Estimated by a model fitted to DFT

Q: What does ML-estimated r²SCAN+rVV10 give for fcc Al(111) on a hexagonal WN(10-10) substrate?
A: The work of separation (WoS) is 1.63 J/m^2.

Task: estimate the ML-estimated r²SCAN+rVV10 result for cubic AlAs(110) on a cubic SiC<sub>2</sub>N<sub>4</sub>(110) substrate.
Answer: work of separation (WoS) 0.82 J/m^2

Q: What does ML-estimated r²SCAN+rVV10 give for hexagonal YCu<sub>5</sub>(0001) on an orthorhombic ScAlN<sub>2</sub>(010) [wurtzite (10-10)] substrate (remark: this method failed a lab check: work of separation)?
A: The work of separation (WoS) is 2.15 J/m^2.

Q: What does ML-estimated r²SCAN+rVV10 give for antifluorite Be<sub>2</sub>C(111) on a rhombohedral CaSnF<sub>6</sub>(11-20) substrate?
A: The work of separation (WoS) is 1.04 J/m^2.

Q: What does ML-estimated r²SCAN+rVV10 give for β-Mo<sub>2</sub>N(100) on a cubic MgS(100) substrate (remark: this method failed a lab check: work of separation)?
A: The work of separation (WoS) is 1.04 J/m^2.

Q: What does ML-estimated r²SCAN+rVV10 give for Pmmn Cu3Al(001) on P4/nmm PrOCl(001) (remark: this method failed a lab check: work of separation)?
A: The work of separation (WoS) is 0.46 J/m^2.

Q: What does ML-estimated r²SCAN+rVV10 give for R-3 NiTiO3(10-11) on Fd-3m ZnAl2S4(100)?
A: The work of separation (WoS) is 1.13 J/m^2.

Task: estimate the ML-estimated r²SCAN+rVV10 result for hexagonal Nb<sub>2</sub>GaC(0001) on a tetragonal RbAlF<sub>4</sub>(001) substrate (remark: this method failed a lab check: work of separation).
Answer: work of separation (WoS) 0.09 J/m^2